# Approximate values from a learned model for materials that may not exist (not first-principles results)

We ran ML-r2SCAN meta-GGA on SnMg [P4/mmm] and found that its plasmonic figure of merit −ε′/ε″ at 633 nm is 1.04.

When rhombohedral SnPbO3 [R-3] is calculated with ML-r2SCAN+rVV10, the estimated band gap volume deformation potential is 3.28 eV.

When amorphous Si0.62Mg0.17Y0.11Al0.1O1.212N0.342 is calculated with ML-r2SCAN+rVV10 (remark: a learned potential made the glass), the mean bond length is 1.858 Å.

When trigonal Sc7Ca15SrH53 [P31m] is calculated with ML-r2SCAN meta-GGA, the phonon free energy at 50 K is 137.4 meV/atom.

When amorphous 86.4ZnO–13.6P2O5 (mol%) is calculated with ML-r2SCAN with HSE06's shift (remark: a learned potential made the glass; this method failed a lab check), the index of refraction at 633 nm is 1.809.

We ran ML-r2SCAN+rVV10 on monoclinic NbTiF [Cm] and found that its E_form (SOC) is -1.63 eV atom⁻¹.

We ran ML-r2SCAN meta-GGA on rhombohedral Pt9PdSn12In2Ca6 [R-3m] and found that its largest intraband plasma frequency is 4.60 eV.

We ran ML-r2SCAN meta-GGA on orthorhombic Co5Mn12LaSb12P2 [F222] and found that its interband imaginary permittivity ε″ at 1 eV is 27.2.

We ran ML-r2SCAN meta-GGA on rhombohedral In2Zn3O6 [R3m] and found that its magnitude of the hydrostatic piezoelectric coefficient dh is 1.25 pC/N.

We ran ML-r2SCAN meta-GGA on orthorhombic Al7Pt5Y [Imm2] and found that its cohesive energy is 5.55 eV atom⁻¹.

We ran ML-r2SCAN+rVV10 on P-4m2 HgCdTe2(001) [zincblende (100)] on Fm-3m GeTe(100) and found that its interface dipole is 0.06 eV.

We ran ML-r2SCAN+rVV10 on I4/mmm Pa(101) on P63/mmc Ru(10-10) and found that its work function difference (Pa minus Ru) is -1.24 eV.

We ran ML-r2SCAN+rVV10 on the Fm-3m Cs2GeF6(111)/R3m NiS(02-21) interface and found that its minimum interfacial distance is 2.91 Å.

When orthorhombic TiBa3As4 [Pnma] is calculated with ML-r2SCAN+rVV10, the valence-band separation Ev1 − Ev2 is 0.000 eV.

When SrLaB3O7 [Cmm2] is calculated with ML-r2SCAN meta-GGA, the mean energy of the longitudinal polar phonons is 69.5 meV.

We ran ML-r2SCAN+rVV10 shifted to the HSE06 gap on monoclinic ThTl2Br4Cl2 [C2/m] and found that its Vd is 22.5.